Machine-learning estimates, not calculations

compound, symmetry, case, functional, result
anatase TiO2, I41/amd, Zn_Ti–Ti_i complex, estimated HSE06, pairing energy for Fermi level at the host's own trapped hole's level (isolated defects minus complex) 0.52 eV
HfSiO4, I41/amd, Ga on Si's site next to Ti on Hf's site, ML-estimated HSE06, pairing energy for Ga_Si (q = 0) + Ti_Hf (q = 0) ⇌ (Ga_Si–Ti_Hf) (q = 0) (isolated defects minus complex) 0.33 eV